Machine-learning estimates, not calculations

* R-3m KTbS2(0001)/I4_1/amd ThCl4(101) interface: ML-r2SCAN+rVV10 interface separation energy 0.24 J m⁻²
* Fddd RuGa2(001)/Pm-3m KMgF3(100) interface: ML-r2SCAN+rVV10 interface separation energy 0.57 J m⁻²
* Pbca HfO2(001)/I4_1/a ZrGeO4(001) interface: ML-r2SCAN+rVV10 interface separation energy 3.03 J m⁻²
* Pm-3m TmAu(100) on Pmc21 InGaN2(010) [wurtzite (10-10)]: ML-r2SCAN+rVV10 (remark: this method failed a lab check: work of separation) interface separation energy 3.21 J m⁻²
* Cmcm NiB(111) on Fm-3m BaF2(111): ML-r2SCAN+rVV10 (remark: this method failed a lab check: work of separation) interface separation energy 0.6 J m⁻²
* P63/mmc Hf3Al3C5(0001) on Fmmm Cs2P3(001): ML-r2SCAN+rVV10 (remark: this method failed a lab check: work of separation) interface separation energy 0.33 J m⁻²
* Fm-3m Co2MnSi(110)/P4/nmm SnO(001) interface: ML-r2SCAN+rVV10 (remark: this method failed a lab check: work of separation) interface separation energy 1.43 J m⁻²
* P-4m2 InGaSb2(100) [zincblende (110)] on Cc Cu2GeSe3(010): ML-r2SCAN+rVV10 interface separation energy 0.66 J m⁻²
* Fm-3m Pd(110)/R-3m KHoS2(10-14) interface: ML-r2SCAN+rVV10 (remark: this method failed a lab check: work of separation) interface separation energy 1.89 J m⁻²
* Mo(110) in contact with C49-type TiSi2(010): ML-r2SCAN+rVV10 (remark: this method has passed no lab check, and failed one on pairs that react) work of interfacial separation per unit area 4.37 J m⁻²
* Fm-3m K2PdCl6(110) on Fd-3m Si(111): ML-r2SCAN+rVV10 interface separation energy 1.95 J m⁻²
* Fm-3m HfB12(111)/P6_3/mmc MoTe2(0001) interface: ML-r2SCAN+rVV10 (remark: this method failed a lab check: work of separation) interface separation energy 0.49 J m⁻²
* P6_3/mmc Mg(10-10)/Pm-3m VRh3(110) interface: ML-r2SCAN+rVV10 interface separation energy 3.47 J m⁻²
* I-42m NiSi3P4(100)/Pca2_1 HfO2(100) interface: ML-r2SCAN+rVV10 interface separation energy 0.69 J m⁻²
* C2/m Ta2Te3(20-1) on Cmc21 WP2(010): ML-r2SCAN+rVV10 interface separation energy 0.33 J m⁻²
* Re(0001) in contact with polar orthorhombic hafnia-type ZrO2(110): ML-r2SCAN+rVV10 (remark: this method failed a lab check: a work of adhesion's change between two substrates) work of interfacial separation per unit area 1.89 J m⁻²
* Fm-3m CsF(100)/Fm-3m NaI(100) interface: ML-r2SCAN+rVV10 interface separation energy 0.26 J m⁻²
* I-43d Cu15Si4(110)/F-43m AlP(110) interface: ML-r2SCAN+rVV10 (remark: this method failed a lab check: work of separation) interface separation energy 1.77 J m⁻²
* P21/c ZrO2(110) on R-3m Sb2Te2Se(0001): ML-r2SCAN+rVV10 interface separation energy 0.47 J m⁻²
* P6_3/mmc AuSn(10-10)/P6_3/mmc Zr(10-10) interface: ML-r2SCAN+rVV10 interface separation energy 2.85 J m⁻²
* Sr(111) in contact with TiAl-terminated Ti3AlC(111): ML-r2SCAN+rVV10 (remark: this method has passed no lab check, and failed one on pairs that react) work of interfacial separation per unit area 1.66 J m⁻²
* Cd(0001) in contact with Ti-terminated Ti3AlC2(0001): ML-r2SCAN+rVV10 (remark: this method has passed no lab check, and failed one on pairs that react) work of interfacial separation per unit area 3.04 J m⁻²
* Pm-3m KTaO3(100)/Fd-3m MgIn2S4(100) interface: ML-r2SCAN+rVV10 interface separation energy 0.9 J m⁻²
* Cmcm ScGe(001)/Pnma SrCaSi(001) interface: ML-r2SCAN+rVV10 (remark: this method failed a lab check: work of separation) interface separation energy 1.18 J m⁻²